# A fitted model's guesses for possibly hypothetical materials (not simulated directly)

Task: estimate the ML-r²SCAN+U shifted to the HSE06 gap result for Sr6ScAl(BO3)6 [P2].
Answer: 589 nm refractive index 1.71